Compound; Space group; System; Method; Surface energy [J/m^2]
Sr4NbAl2SbO12; P-1; (0 1 0) face; ML-r2SCAN; 1.43
MoRe3C2; P-6m2; (21-30) surface; ML-r2SCAN; 3.73